{"formula": "glassy 76.6SiO2·17HfO2·6.4Al2O3", "xc": "ML-r2SCAN+rVV10", "remark": "a learned potential made the glass", "energy of formation ΔEf [eV/atom]": -3.08}
{"formula": "glassy Al27Sb25Te32S16", "xc": "ML-r2SCAN+rVV10", "remark": "a learned potential made the glass", "energy of formation ΔEf [eV/atom]": -0.44}
{"formula": "glassy Si0.55La0.35Al0.1O1.403N0.248", "xc": "ML-r2SCAN+rVV10", "remark": "a learned potential made the glass", "energy of formation ΔEf [eV/atom]": -3.02}
{"formula": "glassy Zr0.54Hf0.46O1.455N0.364", "xc": "ML-r2SCAN+rVV10", "remark": "a learned potential made the glass", "energy of formation ΔEf [eV/atom]": -3.26}